Values estimated by a neural network for possibly hypothetical materials (not first-principles results).

tetragonal Mn5MoV4 in P4/mmm was studied in ML-r²SCAN, where its density of states at the Fermi energy equals 0.646 per eV per atom.

Within ML-r²SCAN, monoclinic Al3Ag5Hg2 in C2/m is found to have a density of states at the Fermi energy of 0.260 per eV per atom.

tetragonal AgIrSrSi2 in I-4m2 was studied in ML-r²SCAN, where its density of states at the Fermi energy equals 0.511 per eV per atom.

YbCu6In in Cmmm was studied in ML-r²SCAN, where its density of states at the Fermi energy equals 0.563 per eV per atom.

orthorhombic Sn2Al3P in Immm was studied in ML-r²SCAN, where its density of states at the Fermi energy equals 0.245 per eV per atom.

SrCa2Y3Zn6Au6 in Cm was studied in ML-r²SCAN, where its density of states at the Fermi energy equals 0.565 per eV per atom.

Within ML-r²SCAN, trigonal CoLaGe in P3m1 is found to have a density of states at the Fermi energy of 0.600 per eV per atom.

orthorhombic Pt3Pd5Ag2In2Ba2 in Pmma was studied in ML-r²SCAN, where its density of states at the Fermi energy equals 0.307 per eV per atom.

orthorhombic Sn4IrCa2 in Amm2 was studied in ML-r²SCAN, where its density of states at the Fermi energy equals 0.448 per eV per atom.

monoclinic Sr2CaSiNi6Se in C2/m was studied in ML-r²SCAN, where its density of states at the Fermi energy equals 0.544 per eV per atom.

tetragonal Sc2Ca4N in I41/amd was studied in ML-r²SCAN, where its density of states at the Fermi energy equals 0.608 per eV per atom.

trigonal Cu4Zn2Ti8Sb2N3 in P-3m1 was studied in ML-r²SCAN, where its density of states at the Fermi energy equals 0.461 per eV per atom.